Values estimated by a neural network for possibly hypothetical materials (not simulated directly)

With ML-r2SCAN, we obtain for AlAsHNaO4 [C2/c] a high-frequency dielectric constant ε_∞ of 2.87.
With ML-r2SCAN, we obtain for Tc3Os on amorphous SiO2 (remark: a learned potential made the glass) an unrelaxed W_ad of 1.31 J m⁻².
Calculations on Mg2SSe2Zn [Cmc21] with ML-B3LYP (remark: without LO-TO splitting) yield an ω_max(Γ) of 338 cm⁻¹.
Calculations on B4Ni5Y2 [Fmmm] with ML-HSE06 yield a predicted E_g of 0.00 eV.
With ML-r²SCAN and r²SCAN+rVV10, we obtain for C15H9I2N [P-1] a high-frequency dielectric constant ε_∞ of 3.58.
Calculations on the (11-20) facet of ordered MgTe0.5S0.5 [P3m1] with ML-r²SCAN+rVV10 yield a valence band maximum below the vacuum level of 5.82 eV.
With ML-r²SCAN with HSE06 band edges, we obtain for substitutional Mg on the Y site in yttrium orthovanadate [Cmcm] (remark: further charges may be stable) a transition level ε(0/-) measured from the VBM of 1.17 eV.
Calculations on the (100) facet of CGd3N3Sr [Pm-3m] with ML-RPBE yield an OH adsorption energy using the revised PBE functional of Hammer, Hansen and Nørskov of -1.18 eV.